Within ML-r²SCAN+rVV10, a (110)-oriented MgHg₂ZnSe₄ surface [I4̄2m] (from the bulk band edges) is found to have an ionization potential of 5.92 eV.
a (010)-oriented Ce₄NSe₃Cl₃ surface [Cmc2₁] (from the bulk band edges) was studied in ML-r²SCAN, where its ionization potential equals 4.45 eV.
a (110)-oriented Mg₄Al₆O₁₂S surface [I4̄3m] (from the bulk band edges) was studied in ML-r²SCAN, where its ionization potential equals 7.23 eV.
Within ML-r²SCAN+rVV10, a (101)-oriented CsLaGeS₄ surface [P2₁/m] (from the bulk band edges) is found to have an ionization potential of 5.14 eV.